Crystal	Symmetry	Functional	Static dielectric constant κ
CsP$_3$Zn$_4$	P4/mmm	ML-DFT (r2SCAN)	19.9